- Sm₂AlGe₂ in Cmmm: ML-r2SCAN meta-GGA sunlight absorbed by an opaque piece 45 %